Estimates for ideal, clean interfaces

| crystal | functional | remark | ideal work of separation (W_sep) [J/m^2] |
|---|---|---|---|
| orthorhombic LiC (101) on top of cubic Li2S (110) | ML-r2SCAN+rVV10 | - | 0.5 |
| hexagonal Be (10-11) on top of trigonal MgI2 (0001) | ML-r2SCAN+rVV10 | this method failed a lab check: work of separation | 0.2 |